Machine-learning estimates, not calculations

Crystal, Theory, Remark, Work of separation [J/m²]
Ni3Si (111) deposited on Ta5Si3 (110), ML-predicted r2SCAN+rVV10, -, 4.51
LiC (101) deposited on IrSb3 (110), ML-predicted r2SCAN+rVV10, -, 0.76
Fm-3m VH2(111) on Fddd TiGe2(001), ML-predicted r2SCAN+rVV10, -, 2.38
TaAs2 (20-1) deposited on Lu (0001), ML-predicted r2SCAN+rVV10, -, 3.47
WB (112) deposited on RbLaS2 (10-14), ML-predicted r2SCAN+rVV10, this method failed a lab check: work of separation, 1.23
NbIr3 (100) deposited on TiB (001), ML-predicted r2SCAN+rVV10, -, 5.55
Fd-3m YRh2(110) on Fm-3m Rh(110), ML-predicted r2SCAN+rVV10, -, 4.89
TaN (11-20) [P-62m] deposited on NaCl (100), ML-predicted r2SCAN+rVV10, this method failed a lab check: work of separation, 0.28
Ca4Al6O13 (100) deposited on SnTe (100), ML-predicted r2SCAN+rVV10, -, 0.59
P-6m2 NbN(10-10) on P4/nmm NdSF(001), ML-predicted r2SCAN+rVV10, this method failed a lab check: work of separation, 0.56
TiGa3 (001) deposited on WO3 (001), ML-predicted r2SCAN+rVV10, this method failed a lab check: work of separation, 1.53
Pm-3m HfRu(111) on P6/mmm ScB2(0001), ML-predicted r2SCAN+rVV10, -, 5.43
Pm-3m YAg(111) on Pm-3m TiTc(100), ML-predicted r2SCAN+rVV10, -, 3.38
Hf (0001) deposited on SrMg2Bi2 (0001), ML-predicted r2SCAN+rVV10, this method failed a lab check: work of separation, 1.72
Co2MnGe (111) deposited on YbIn (111), ML-predicted r2SCAN+rVV10, -, 3.17
Mg (0001) deposited on BaAgSb (0001), ML-predicted r2SCAN+rVV10, this method failed a lab check: work of separation, 0.38